| Compound | Space group | Case | Theory | Surface formation energy [J m-2] |
|---|---|---|---|---|
| Ir$_2$Bi$_5$O$_{12}$ | C2/m, no. 12 | (001) surface plane | ML-r²SCAN | 0.38 |
| Bi$_2$Sr$_3$F$_7$ | I4/mmm, no. 139 | (100) surface plane | ML-r2SCAN+rVV10 | 0.48 |
| double perovskite WCaSr$_2$O$_6$ | P2$_1$/c, no. 14 | (110) surface plane | ML-r²SCAN | 1.14 |
| VAu$_2$Gd | Cmcm, no. 63 | (150) surface plane | ML-r²SCAN | 1.24 |
| W$_2$AgLaO$_8$ | C2/m, no. 12 | (11$\bar{1}$) surface plane | ML-r²SCAN | 0.59 |
| MgSO4 | Cmce | (110) surface | ML-r²SCAN | 0.54 |
| Ti4Mo5 | C2/m | (113) surface | ML-r²SCAN | 2.53 |
| BeCa$_2$P$_2$ | Cmc2$_1$, no. 36 | (150) surface plane | ML-r²SCAN | 0.84 |
| Cd2HgS3 | R-3 | (21-31) surface | ML-r²SCAN | 0.36 |
| Ba$_3$As$_2$O$_8$ | R$\bar{3}$m, no. 166 | (11$\bar{2}$6) surface plane | ML-r2SCAN+rVV10 | 0.86 |
| Sc$_4$SbN$_3$ | P6$_3$/mmc, no. 194 | (30$\bar{3}$1) surface plane | ML-GGA-PBEsol | 1.52 |
| Ta$_3$YO$_9$ | P1, no. 1 | (001) surface plane | ML-r²SCAN | 1.16 |